Q: What does ML-r²SCAN+rVV10 give for Co(0001) on O-ended PtCoO2(0001) (delafossite structure) (remark: this method failed a lab check)?
A: The work of separation is 3.45 J/m².

Task: estimate the ML-r²SCAN+rVV10 with HSE06 band edges result for HfS2 monolayer on a HfN(100) electrode (remark: this method failed a lab check).
Answer: electron barrier 0.22 eV

Task: estimate the ML-r²SCAN+rVV10 result for ZnTl2TeSe3 (P1).
Answer: mean electron mass 0.142 m_e

Task: estimate the ML model of a dielectric-dependent hybrid with spin–orbit coupling result for the interface of CaZrO3 with SrZrxHf1−xO3 (x = 0.75) on Ca0.5Pb0.5HfO3(001) (remark: this method failed a lab check).
Answer: hole barrier from the first layer into the second 0.08 eV

Q: What does ML-r2SCAN give for the (010) surface of Ba7F8In2O6 (C2/m, No. 12) (from the bulk band edges)?
A: The ionization energy is 3.64 eV.

Task: estimate the ML-r2SCAN result for the (11-20) surface of As4Se3Te3 (R3m, No. 160).
Answer: surface energy 0.27 J/m2

Q: What does ML-r2SCAN give for Li5AuB6C6 (R-3m)?
A: The bulk modulus is 158 GPa.

Task: estimate the ML-r2SCAN result for O12ThV4 (P2/c, No. 13).
Answer: mean electron mass 5.6 m_e

Q: What does an ML model of a learned potential give for a-(Y2O3)0.602(SiO2)0.305(Al2O3)0.093?
A: The density is 4.51 g/cm³.

Task: estimate the ML-r²SCAN+rVV10 result for a-Si23C59N18 (at.%, ρ = 3.079 g/cm³) (remark: a learned potential made the glass).
Answer: Young's modulus 357 GPa

Task: estimate the ML-r2SCAN result for the (010) surface of C6CoKRuSr (Cm, No. 8).
Answer: ionization energy 2.98 eV

Task: estimate the ML-r2SCAN result for GaAlTiO5 (Cmc21).
Answer: shear modulus 87 GPa